Estimated by a model fitted to DFT

Q: What does surrogate hybrid DFT (HSE06) give for Sr(Ga)-Ni(i) in wurtzite GaN in P63mc?
A: The E_bind for neutral defects (> 0 is attractive) is 2.09 eV.

Task: estimate the estimated hybrid DFT (HSE06) result for Be(Al)-C(Al) in alpha-Al2O3.
Answer: E_bind for Be(Al)[0] + C(Al)[+1] → (Be(Al)–C(Al))[+1] (> 0 is attractive) 1.12 eV

Task: estimate the surrogate hybrid DFT (HSE06) result for La(B)-Mg(B) in h-BN in P63/mmc.
Answer: E_bind for La(B)[+1] + Mg(B)[+1] → (La(B)–Mg(B))[+2] (> 0 is attractive) 1.62 eV

Task: estimate the estimated hybrid DFT (HSE06) result for Al(Hf)-V(Hf) in monoclinic HfO2 in P21/c.
Answer: E_bind for Al(Hf)[0] + V(Hf)[0] → (Al(Hf)–V(Hf))[0] (> 0 is attractive) 1.17 eV

Q: What does estimated hybrid DFT (HSE06) give for Hf(O)-Y(Hf) in hafnium zirconium oxide HfZrO4 in Pc (ordered arrangement of the alloy atoms)?
A: The E_bind for Hf(O)[+2] + Y(Hf)[-1] → (Hf(O)–Y(Hf))[+1] (> 0 is attractive) is 0.74 eV.

Q: What does estimated hybrid DFT (HSE06) give for C on O's site next to Li on Si's site in α-quartz SiO2 in P3221?
A: The E_bind for C(O)[+2] + Li(Si)[-1] → (C(O)–Li(Si))[+1] (> 0 is attractive) is 8.79 eV.

Task: estimate the estimated hybrid DFT (HSE06) result for Bi(C)-F(i) in 3C-CSi in F-43m.
Answer: E_bind for Bi(C)[+1] + F(i)[-1] → (Bi(C)–F(i))[0] (> 0 is attractive) 1.11 eV

Task: estimate the ML-estimated hybrid DFT (HSE06) result for Al(Sc)-Co(i) in cubic O3Sc2.
Answer: E_bind for neutral defects (> 0 is attractive) 0.48 eV

Task: estimate the ML-hybrid DFT (HSE06) result for As(N)-C(N) in 2H-AlN.
Answer: E_bind for As(N)[0] + C(N)[-1] → (As(N)–C(N))[-1] (> 0 is attractive) 0.11 eV

Q: What does ML-estimated hybrid DFT (HSE06) give for C(O)-Cl(i) in argutite (GeO2)?
A: The E_bind for C(O)[-1] + Cl(i)[+1] → (C(O)–Cl(i))[0] (> 0 is attractive) is 1.94 eV.

Task: estimate the surrogate hybrid DFT (HSE06) result for Ca(Si)-O(i) in β-N4Si3.
Answer: E_bind for Ca(Si)[0] + O(i)[0] → (Ca(Si)–O(i))[0] (> 0 is attractive) 1.66 eV

Task: estimate the ML-estimated hybrid DFT (HSE06) result for Be(In)-Sn(In) in cubic In2O3.
Answer: E_bind for Be(In)[-1] + Sn(In)[+1] → (Be(In)–Sn(In))[0] (> 0 is attractive) 0.43 eV